# Machine-learning estimates for known or invented materials (not first-principles results)

AlNiSnZn [F4̄3m] | ML-r2SCAN | cohesive energy with spin-orbit coupling: 3.23 eV/atom
BaBiLaO₆Sr [P222] | ML-HSE06 | estimated least direct gap with spin-orbit coupling: 3.81 eV
CaF₆Sn [R3̄], Se dopant on a F site (Se_F), in the growth environment that most promotes this defect | ML-r2SCAN with HSE06 band edges (remark: further charges may be stable) | formation energy with Fermi level at valence band top (charge 0): 2.54 eV
Ba₃MnO₇Rh [I4mm] | ML-r2SCAN+U | elastic constant (C13): 70 GPa
amorphous MgO/GeO₂-doped SnO₂ (16 mol% MgO and 6 mol% GeO₂) | ML-r2SCAN with HSE06's shift (remark: a learned potential made the glass; this method failed a lab check) | refractive index at 633 nm: 2.016
Hf₂NiO₆ [P2₁2₁2] | ML-r2SCAN+U | transverse sound speed: 3.39 km/s
Ga₀.₅In₀.₅As/In₀.₁₂₅Al₀.₁₈₇₅Ga₀.₆₈₇₅As grown on GaSb(001) | ML-HSE06 with spin–orbit coupling | estimated first layer's gap: 0.275 eV
tetragonal Zr₅Te₄ (110) grown on monoclinic Ni₃Sn₄ (100) | ML-r2SCAN+rVV10 | contact potential: -0.76 eV